Estimated by a model fitted to DFT

crystal & symmetry & case & theory & remark & result \\
\hline
bulk 2H-WS2 & - & La on W's site next to P on W's site & estimated HSE06 & shallow levels aren't counted & energy of the -1/-2 transition above the valence band top 0.86 eV \\
hafnon (HfSiO4) & - & Fe at an interstitial site immediately neighbouring the O monovacancy & estimated HSE06 & shallow levels aren't counted & transition level above valence band (+4/+3) 1.66 eV \\
cubic Y2O3 & Ia-3 & Sn occupying one Y site and Si substituting for Y side by side & surrogate HSE06 & shallow levels aren't counted & transition level above valence band (-2/-3) 5.47 eV \\
beta-Si3N4 & - & N_i interstitial beside In in place of one Si atom & ML-predicted HSE06 & shallow levels aren't counted & E(+1/0) − E_VBM 0.83 eV \\